{"formula": "glassy Nb-Sb (27 at.% Sb, balance Nb)", "xc": "ML-r2SCAN with HSE06's shift", "remark": "a learned potential made the glass; this method failed a lab check", "predicted Tauc optical gap [eV]": 2.6}
{"formula": "Ta-Te-O glass (cation ratio Ta:Te = 88:12)", "xc": "ML-r2SCAN with HSE06's shift", "remark": "a learned potential made the glass; this method failed a lab check", "predicted Tauc optical gap [eV]": 4.5}
{"formula": "La-Hf-Zr-O glass (cation ratio La:Hf:Zr = 54:35:11)", "xc": "ML-r2SCAN with HSE06's shift", "remark": "a learned potential made the glass; this method failed a lab check", "predicted Tauc optical gap [eV]": 5.3}
{"formula": "K-Hf-Si-O glass (cation ratio K:Hf:Si = 59:27:14)", "xc": "ML-r2SCAN with HSE06's shift", "remark": "a learned potential made the glass; this method failed a lab check", "predicted Tauc optical gap [eV]": 4.8}
{"formula": "Si-Zn-Al-O glass (cation ratio Si:Zn:Al = 66:17:17)", "xc": "ML-r2SCAN with HSE06's shift", "remark": "a learned potential made the glass; this method failed a lab check", "predicted Tauc optical gap [eV]": 5.3}
{"formula": "Se-As-Au glass (32 at.% As and 22 at.% Au, balance Se)", "xc": "ML-r2SCAN with HSE06's shift", "remark": "a learned potential made the glass; this method failed a lab check", "predicted Tauc optical gap [eV]": 1.2}
{"formula": "amorphous Hf51C42Ba7 oxide", "xc": "ML-r2SCAN with HSE06's shift", "remark": "a learned potential made the glass; this method failed a lab check", "predicted Tauc optical gap [eV]": 5.6}
{"formula": "Se-Al-In glass (15 at.% Al and 7 at.% In, balance Se)", "xc": "ML-r2SCAN with HSE06's shift", "remark": "a learned potential made the glass; this method failed a lab check", "predicted Tauc optical gap [eV]": 1.4}
{"formula": "Te-Ti-Pb-O glass (cation ratio Te:Ti:Pb = 56:25:19)", "xc": "ML-r2SCAN with HSE06's shift", "remark": "a learned potential made the glass; this method failed a lab check", "predicted Tauc optical gap [eV]": 3.6}
{"formula": "Te-S-Sb-Si glass (25 at.% S, 13 at.% Sb and 5 at.% Si, balance Te)", "xc": "ML-r2SCAN with HSE06's shift", "remark": "a learned potential made the glass; this method failed a lab check", "predicted Tauc optical gap [eV]": 0.7}
{"formula": "Se-S-Ga glass (14 at.% S and 9 at.% Ga, balance Se)", "xc": "ML-r2SCAN with HSE06's shift", "remark": "a learned potential made the glass; this method failed a lab check", "predicted Tauc optical gap [eV]": 1.4}
{"formula": "Si-B-Ga-Li-O glass (cation ratio Si:B:Ga:Li = 51:24:18:7)", "xc": "ML-r2SCAN with HSE06's shift", "remark": "a learned potential made the glass; this method failed a lab check", "predicted Tauc optical gap [eV]": 5.8}
{"formula": "As-Ge-Te glass (23 at.% Ge and 20 at.% Te, balance As)", "xc": "ML-r2SCAN with HSE06's shift", "remark": "a learned potential made the glass; this method failed a lab check", "predicted Tauc optical gap [eV]": 0.6}
{"formula": "B-Si-Zr-O glass (cation ratio B:Si:Zr = 73:21:6)", "xc": "ML-r2SCAN with HSE06's shift", "remark": "a learned potential made the glass; this method failed a lab check", "predicted Tauc optical gap [eV]": 6.5}
{"formula": "amorphous Na78Zr15Al7 oxide", "xc": "ML-r2SCAN with HSE06's shift", "remark": "a learned potential made the glass; this method failed a lab check", "predicted Tauc optical gap [eV]": 3.9}
{"formula": "Hf-La-Nb-O glass (cation ratio Hf:La:Nb = 69:21:10)", "xc": "ML-r2SCAN with HSE06's shift", "remark": "a learned potential made the glass; this method failed a lab check", "predicted Tauc optical gap [eV]": 4.7}